According to ML-r2SCAN+rVV10, Ag2 In2 S1 Te3 (C2, #5) has a vibrational free energy (100 K) of 11.5 meV/atom.

At the ML-r2SCAN+rVV10 level, Y8Po3Te3N4 (C2/m) shows a vibrational free energy (100 K) of 31.2 meV/atom.

At the ML-r2SCAN+rVV10 level, C₂H₉N₉O (P1̄, #2) shows a vibrational free energy (100 K) of 205.3 meV/atom.

According to ML-r2SCAN+U, NiGeO3 (R-3) has a vibrational free energy (100 K) of 74.6 meV/atom.

At the ML-r²SCAN level, As6 O24 Sb1 Ta3 (R3, #146) shows a vibrational free energy (100 K) of 71.6 meV/atom.

At the ML-r²SCAN level, Ba1 Cs2 Mo1 O7 Si1 (P2₁3, #198) shows a vibrational free energy (100 K) of 58.0 meV/atom.

According to ML-r²SCAN, Hf2 Pd4 Sb4 Zr1 (I4̄2m, #121) has a vibrational free energy (100 K) of 21.3 meV/atom.

According to ML-r²SCAN, Cr6 Mn1 Sc1 (Pm3̄, #200) has a vibrational free energy (100 K) of 33.1 meV/atom.

At the ML-r2SCAN+U level, Ba1 Cr4 O14 Sr1 Y4 (Fmmm, #69) shows a vibrational free energy (100 K) of 61.0 meV/atom.

At the ML-r²SCAN level, La1 Ni2 (Fd3̄m, #227) shows a vibrational free energy (100 K) of 17.5 meV/atom.

At the ML-r2SCAN+rVV10 level, C₁₂H₁₇KO (P2₁, #4) shows a vibrational free energy (100 K) of 207.0 meV/atom.

At the ML-r²SCAN level, Ag1 Li7 S1 Se6 (Pm, #6) shows a vibrational free energy (100 K) of 32.1 meV/atom.

At the ML-r2SCAN+rVV10 level, F8 Ni2 Ti1 (P1̄, #2) shows a vibrational free energy (100 K) of 54.7 meV/atom.

At the ML-r2SCAN+U level, Co3 Mg8 O11 (R3̄m, #166) shows a vibrational free energy (100 K) of 69.1 meV/atom.

According to ML-r²SCAN, Ga1 Ge1 P1 Sr2 (P2₁, #4) has a vibrational free energy (100 K) of 21.3 meV/atom.

At the ML-r²SCAN level, Cs1 O4 Pt1 Zn1 (Imma, #74) shows a vibrational free energy (100 K) of 54.3 meV/atom.

At the ML-r²SCAN level, BaSrF2 (R-3m) shows a vibrational free energy (100 K) of 21.2 meV/atom.

According to ML-r²SCAN, La7YO12 (P21/c) has a vibrational free energy (100 K) of 45.2 meV/atom.

At the ML-r2SCAN+U+rVV10 level, KNbOI4 (C2) shows a vibrational free energy (100 K) of 17.6 meV/atom.

At the ML-r²SCAN level, Ge3 Mg1 Sb1 Se5 Sn1 (P2₁3, #198) shows a vibrational free energy (100 K) of 16.8 meV/atom.

According to ML-r2SCAN+rVV10, As1 Ba2 O1 Sb1 Sr2 (I4mm, #107) has a vibrational free energy (100 K) of 15.5 meV/atom.

According to ML-r2SCAN+U, Cu2 O8 P2 Pd1 (P1̄, #2) has a vibrational free energy (100 K) of 84.4 meV/atom.

According to ML-r2SCAN+rVV10, Cd1 Gd1 Rb1 Se3 (Cmcm, #63) has a vibrational free energy (100 K) of 12.3 meV/atom.

According to ML-r²SCAN, SrMgNb3O2N5 (P21/c) has a vibrational free energy (100 K) of 68.4 meV/atom.

According to ML-r2SCAN+rVV10, Rb2 S3 (Cmc2₁, #36) has a vibrational free energy (100 K) of 21.0 meV/atom.

At the ML-r²SCAN level, Sm2MgHfO6 (P21/c) shows a vibrational free energy (100 K) of 58.9 meV/atom.

At the ML-r²SCAN level, Bi2 Nb1 O4 (P4/ncc, #130) shows a vibrational free energy (100 K) of 47.8 meV/atom.

At the ML-r2SCAN+U level, Mo2 Nb1 O36 Rb12 Te9 (P1, #1) shows a vibrational free energy (100 K) of 50.5 meV/atom.

According to ML-r2SCAN+rVV10, Ga2 Hg1 Pb7 S21 Sb8 (C2/c, #15) has a vibrational free energy (100 K) of 21.6 meV/atom.

At the ML-r2SCAN+rVV10 level, B2 Ba4 S6 Se3 Sr2 (P2₁, #4) shows a vibrational free energy (100 K) of 32.1 meV/atom.

According to ML-r²SCAN, La4 N2 Se3 (Pnnm, #58) has a vibrational free energy (100 K) of 28.7 meV/atom.

At the ML-r2SCAN+rVV10 level, Rb2Sr6Sb5HO (I4/mcm) shows a vibrational free energy (100 K) of 20.6 meV/atom.